Crystal & Functional & Remark & Hole barrier from the first layer into the second [eV] \\
\hline
Sr0.5Pb0.5HfO3/BaZr0.25Ti0.75O3 on CaSnO3(001) & an ML model of a dielectric-dependent hybrid+SOC & this method failed a lab check & 0.94 \\
SrHf0.75Ti0.25O3/Ba0.5Ca0.5TiO3 heterojunction, coherently strained to (001)-oriented LaScO3 & an ML model of a dielectric-dependent hybrid+SOC & this method failed a lab check & -0.59 \\
β-In0.25Ga1.75O3/β-AlGaO3 heterojunction, coherently strained to (−201)-oriented β-Ga2O3 & an ML model of a dielectric-dependent hybrid+SOC & this method failed a lab check & 0.31 \\
β-AlIn0.25Ga0.75O3/β-Ga2O3 on β-Al1.25In0.25Ga0.5O3(001) & an ML model of a dielectric-dependent hybrid+SOC & this method failed a lab check & -0.11 \\
β-Al0.75In0.5Ga0.75O3/β-Al1.5Ga0.5O3 on β-In0.5Ga1.5O3(001) & an ML model of a dielectric-dependent hybrid+SOC & this method failed a lab check & 0.29 \\
β-AlGaO3/β-Al0.75In0.5Ga0.75O3 heterojunction, coherently strained to (−201)-oriented β-In0.5Ga1.5O3 & an ML model of a dielectric-dependent hybrid+SOC & this method failed a lab check & -0.25 \\
β-Al0.5In0.25Ga1.25O3/β-Al1.5Ga0.5O3 on β-AlGaO3(−201) & an ML model of a dielectric-dependent hybrid+SOC & this method failed a lab check & 0.63 \\
β-Al1.5In0.5O3/β-Al0.5In0.25Ga1.25O3 heterojunction, coherently strained to (001)-oriented β-In0.5Ga1.5O3 & an ML model of a dielectric-dependent hybrid+SOC & this method failed a lab check & -0.38 \\
β-Al0.75In0.5Ga0.75O3/β-Al0.5Ga1.5O3 heterojunction, coherently strained to (010)-oriented β-Al1.25In0.5Ga0.25O3 & an ML model of a dielectric-dependent hybrid+SOC & this method failed a lab check & -0.05 \\
KTaO3/Ba0.5Sr0.5Hf0.75Ti0.25O3 on K0.5Na0.5TaO3(001) & an ML model of a dielectric-dependent hybrid+SOC & this method failed a lab check & -0.03 \\
AgTaO3/BaSn0.25Ge0.75O3 heterojunction, coherently strained to (001)-oriented KTaO3 & an ML model of a dielectric-dependent hybrid+SOC & this method failed a lab check & 0.34 \\
SrHfO3/Na0.5Ag0.5TaO3 heterojunction, coherently strained to (001)-oriented NdScO3 & an ML model of a dielectric-dependent hybrid+SOC & this method failed a lab check & -0.86 \\
LaGaO3/BiAlO3 heterojunction, coherently strained to (001)-oriented NdScO3 & an ML model of a dielectric-dependent hybrid+SOC & this method failed a lab check & -0.64 \\
β-Al1.5In0.5O3/β-In0.25Ga1.75O3 heterojunction, coherently strained to (001)-oriented β-Al1.25Ga0.75O3 & an ML model of a dielectric-dependent hybrid+SOC & this method failed a lab check & -0.24 \\
YInO3/KTa0.5Sb0.5O3 heterojunction, coherently strained to (001)-oriented SrTiO3 & an ML model of a dielectric-dependent hybrid+SOC & this method failed a lab check & 0.76 \\
β-Al0.5In0.25Ga1.25O3/β-Al1.5In0.5O3 heterojunction, coherently strained to (010)-oriented β-Al0.25Ga1.75O3 & an ML model of a dielectric-dependent hybrid+SOC & this method failed a lab check & 0.34 \\
CaHfO3/NaTa0.5Sb0.5O3 on LaInO3(001) & an ML model of a dielectric-dependent hybrid+SOC & this method failed a lab check & -0.09 \\
La0.5Y0.5ScO3/KTa0.75Nb0.25O3 on GdScO3(001) & an ML model of a dielectric-dependent hybrid+SOC & this method failed a lab check & 0.07 \\
β-Al0.75In0.5Ga0.75O3/β-In0.5Ga1.5O3 heterojunction, coherently strained to (010)-oriented β-Al0.5In0.25Ga1.25O3 & an ML model of a dielectric-dependent hybrid+SOC & this method failed a lab check & 0.00 \\
LaGa0.75Sc0.25O3/BiScO3 heterojunction, coherently strained to (001)-oriented K0.5Na0.5TaO3 & an ML model of a dielectric-dependent hybrid+SOC & this method failed a lab check & -1.02 \\
NaTaO3/CaHf0.25Ti0.75O3 heterojunction, coherently strained to (001)-oriented SrTiO3 & an ML model of a dielectric-dependent hybrid+SOC & this method failed a lab check & -0.24 \\
β-In0.5Ga1.5O3/β-Al0.5In0.25Ga1.25O3 heterojunction, coherently strained to (−201)-oriented β-Al0.75Ga1.25O3 & an ML model of a dielectric-dependent hybrid+SOC & this method failed a lab check & 0.18 \\
SrSn0.75Ti0.25O3/NaTa0.5Sb0.5O3 on SrSn0.75Ti0.25O3(001) & an ML model of a dielectric-dependent hybrid+SOC & this method failed a lab check & 0.03 \\
BaHf0.75Ti0.25O3/KNbO3 heterojunction, coherently strained to (001)-oriented SrTiO3 & an ML model of a dielectric-dependent hybrid+SOC & this method failed a lab check & -0.07 \\